Surrogate-model predictions

| Compound | Theory | Work of separation [J/m²] |
|---|---|---|
| TaP(103)/Y4C5(010) junction | surrogate r2SCAN+rVV10 | 2.37 |